Estimates, from a fitted model

Columns: ML-estimated phononic thermal conductivity [W/(m K)]; ML-estimated Debye temperature [K]; ML-estimated volume per atom [Å³]; ML-estimated indentation hardness [GPa]; ML-estimated shear modulus [gigapascals]
LaAgGa: 1.9 210 23.6 3.46 25.4
CaZnSb2: 1.3 240 26.0 2.22 26.8
SrCu6As2: 1.5 250 15.93 2.96 29.8
LuNi0.87Co0.13Sb: 3.8 310 20.1 6.6 61
BaFe2As0.09P1.91 (space group No. 139): 6.6 390 18.37 5.2 54
GdRu2P2: 7.8 340 15.67 6.7 89
K5Ge2Sb6 (space group No. 55): 0.69 170 36.3 1.48 9.2
Cu0.008Ag0.002Bi2S3: 1.0 190 25.2 1.28 19.7
KTbCdSe3: 1.4 190 28.6 1.35 16.6
PrPdS: 2.9 240 20.6 3.90 36.2
Zr4SiTe4: 3.2 250 25.1 4.87 38.0
Nd0.9Se0.1FeSb3: 1.3 250 23.4 3.96 43.8
Nb4Pt0.14Si0.6Ge0.4Sb2: 3.8 320 18.79 7.6 76
CdPAg: 1.1 230 19.31 1.75 30.3
NbNiSb: 4.9 300 17.70 5.6 59
RbTbMgZr3O9: 3.0 510 13.49 11.3 79
Ta0.068Nb0.782CoSb: 3.7 360 17.73 7.3 73
Mn3AlSb3: 2.6 240 23.4 2.96 26.1
Ag2CdSe2: 0.44 170 22.3 0.59 16.4
LuNi0.76Co0.24Sb: 3.9 300 20.1 6.9 61
Ni2AlRuO6: 10 570 9.64 13.0 86
BaInCu2GeSe3: 1.0 230 24.2 2.61 23.9
Cr0.4V0.6P: 16 560 13.20 8.5 109
Cs2GaP2: 1.0 160 33.6 2.06 9.5
NaCdP: 1.7 290 21.6 2.16 25.8
Mn2PtPb: 2.0 170 17.25 2.55 28.3
MgTi(ZrSb)2: 5.6 300 21.2 4.78 53
HfSbTe3: 0.9 170 30.6 1.49 20.1
Eu(SnCu)2: 2.4 220 21.5 2.97 28.0
CdGaCuSe3: 2.9 220 23.8 2.32 22.8
RuGe0.18Sb2Te0.82: 1.3 250 23.7 3.92 43.5
AgPtTi: 4.6 290 15.85 2.99 62